rhombohedral YMgZr₂Ir₄ in R3̄m, #166; ML-DFT-r2SCAN; transverse acoustic velocity 1.93 km/s
AuBi4 in R-3m; ML-r2SCAN+rVV10; transverse acoustic velocity 0.989 km/s
tetragonal LaRhAsF in P4/nmm, #129; ML-DFT-r2SCAN; transverse acoustic velocity 2.70 km/s
tetragonal Sc₅IrPd₄ in P4/mmm, #123; ML-DFT-r2SCAN; transverse acoustic velocity 2.28 km/s
Ca3Mg4Sb4 in Immm; ML-DFT-r2SCAN; transverse acoustic velocity 2.52 km/s
cubic La₆YTe₈ in Fm3̄m, #225; ML-r2SCAN+rVV10; transverse acoustic velocity 2.09 km/s
HoRu2Be2 in I4/mmm; ML-DFT-r2SCAN; transverse acoustic velocity 2.01 km/s
trigonal Sn₄Ge₂Pt₄Rh₃ in P3̄1m, #162; ML-DFT-r2SCAN; transverse acoustic velocity 2.07 km/s
rhombohedral Ca₁₂CoGe₃N₈O₄ in R3̄m, #166; ML-DFT-r2SCAN; transverse acoustic velocity 4.16 km/s
tetragonal VAl₅ in P4/mmm, #123; ML-DFT-r2SCAN; transverse acoustic velocity 4.18 km/s
monoclinic Y₆GeSe₅ in C2/m, #12; ML-DFT-r2SCAN; transverse acoustic velocity 2.85 km/s
cubic Sr₂TiGeO₆ in Fm3̄m, #225; ML-DFT-r2SCAN; transverse acoustic velocity 4.71 km/s
monoclinic Ra₂CoReO₆ in Cc, #9; ML-r2SCAN+U; transverse acoustic velocity 2.32 km/s
K4AgSbSe5 in P213; ML-r2SCAN+rVV10; transverse acoustic velocity 1.61 km/s
BaTiF6 in R-3m; ML-DFT-r2SCAN; transverse acoustic velocity 2.46 km/s
hexagonal V₄GaAsRu₂ in P6̄m2, #187; ML-DFT-r2SCAN; transverse acoustic velocity 3.28 km/s
orthorhombic Zr₃As₂P in Immm, #71; ML-DFT-r2SCAN; transverse acoustic velocity 3.31 km/s
orthorhombic HgRbSe in Cmcm, #63; ML-r2SCAN+rVV10; transverse acoustic velocity 1.24 km/s
monoclinic Ba₂SnAs₂O in Cm, #8; ML-r2SCAN+rVV10; transverse acoustic velocity 1.96 km/s
monoclinic Na₂MnF₅ in C2/c, #15; ML-r2SCAN+U; transverse acoustic velocity 2.50 km/s
monoclinic Rh₄Ge₃P in Pm, #6; ML-DFT-r2SCAN; transverse acoustic velocity 3.00 km/s
orthorhombic TaPdAl in Amm2, #38; ML-DFT-r2SCAN; transverse acoustic velocity 2.94 km/s
monoclinic ZnAl₂Ga₃ in Cm, #8; ML-DFT-r2SCAN; transverse acoustic velocity 1.92 km/s
orthorhombic CoAuO₂ in Cmmm, #65; ML-DFT-r2SCAN; transverse acoustic velocity 2.39 km/s
Li4LuIn3Si2O12 in Cc; ML-DFT-r2SCAN; transverse acoustic velocity 3.31 km/s
tetragonal Ba₆Mg₂Sc₂Rh₄Au₃ in I4̄m2, #119; ML-DFT-r2SCAN; transverse acoustic velocity 1.42 km/s
orthorhombic Sr₄GaSi₃ in Amm2, #38; ML-DFT-r2SCAN; transverse acoustic velocity 3.03 km/s
monoclinic Ba₂GaAsBr in P2₁, #4; ML-r2SCAN+rVV10; transverse acoustic velocity 1.73 km/s
rhombohedral LaGeCuZn in R3m, #160; ML-DFT-r2SCAN; transverse acoustic velocity 2.47 km/s
orthorhombic Ca₂Pd₆GeC in Cmcm, #63; ML-DFT-r2SCAN; transverse acoustic velocity 2.11 km/s
TmCuAl2 in Cmcm; ML-DFT-r2SCAN; transverse acoustic velocity 3.05 km/s
rhombohedral Hf₂NbFe₃ in R3̄m, #166; ML-DFT-r2SCAN; transverse acoustic velocity 2.59 km/s